Approximate values: calculated results with some random noise added.

The complex binding energy (neutral defects, > 0 is attractive) that approximate HSE06 hybrid DFT assigns to Zr on Hf's site next to interstitial O in monoclinic HfO2 (P21/c) is about 0.65 eV.
For Te incorporated on Ge or Si sites at the boundary between the Ge layer and the underlying Si(001) (areal density 1.69 × 10¹⁴ cm⁻²), we find the approximate HSE06 hybrid DFT partition energy ΔE_part (in Ge relative to in Si) to be 0.05 eV.
[approximate HSE06 hybrid DFT] The complex binding energy (neutral defects, > 0 is attractive) for Al on Ga's site next to Al on Zn's site in InGaZnO4 (P2/m, an ordered alloy) is 0.1 eV.
The table lists the approximate HSE06 hybrid DFT complex binding energy (neutral defects, > 0 is attractive) for a La–N defect pair (La_Hf–N_O) in ferroelectric orthorhombic HfO2 as about 1.7 eV.
For C incorporated on Ge or Si sites at the boundary between the Ge layer and the underlying Si(110) (areal density 1.59 × 10¹⁴ cm⁻²), we find the approximate r2SCAN meta-GGA partition energy ΔE_part (in Ge relative to in Si) to be about 0.17 eV.
Approximate HSE06 hybrid DFT | AlAs on (001) GaAs with Te substitution for As at the interface (areal density 1.56 × 10¹⁴ cm⁻²) | partition energy in AlAs relative to GaAs | -0.06 eV
Question: For Sn substituting for Ge or Si at the Si0.75Ge0.25/Si(110) heterointerface (areal density 1.19 × 10¹⁴ cm⁻²) (remark: the alloy is an ordered stand-in), what is the substitutional impurity energy in the first atomic plane of silicon, referenced to the principal interfacial site in approximate HSE06 hybrid DFT? Answer: about -0.02 eV.
Density functional theory with approximate r2SCAN meta-GGA puts the E(impurity at interface) − E(impurity in bulk Ge) for interstitial Cu at the Ge/Si(111) interface (areal density 1.95 × 10¹⁴ cm⁻²) (remark: another sort of site lies lower) at -0.58 eV.
For the hole injection barrier of amorphous Mg0.7Al0.3O1.15 on Ge (remark: a learned potential made the glass; this method failed its lab check), approximate r2SCAN with hybrid band edges yields about 3.2 eV.
Note on a Sr–Li defect pair (Sr_Hf–Li_i) in baddeleyite-type HfO2 (remark: the host may rearrange around Sr_Hf–Li_i(+1)): (+1/−1) CTL above the VBM with approximate r2SCAN meta-GGA is about 0.23 eV.
We report the approximate r2SCAN (VASP, relaxed, k points: 4) electron barrier height shift for a-Ti0.50Si0.50/Si (contact sample 21, dopant: S_Si, plane 3, site 2, NN: 4 Si) as about -0.49 eV.
We report the approximate r2SCAN meta-GGA E_mig for 3D diffusion for diffusion of Ti-site Nb via Ti vacancies in rocksalt CTi (remark: The search reached its limit of time before it had tried every likely hop, so a lower path is likelier than usual; The C atoms round a vacancy of Ti can bond to each other in many ways, of which a search meets only some) as 7.66 eV.
Next is Ir3Si4(100)/AlInAs2(001) [zincblende (100)] (remark: this method failed a lab check: a barrier's change between two metals on one substrate), where approximate r2SCAN+rVV10 with HSE06 band edges puts the barrier height Φ_Bp at 1.23 eV.
For a system consisting of a Cl–Fe defect pair (Cl_O–Fe_Ga) in monoclinic Ga2O3, the approximate HSE06 hybrid DFT complex binding energy (neutral defects, > 0 is attractive) is 1.36 eV.
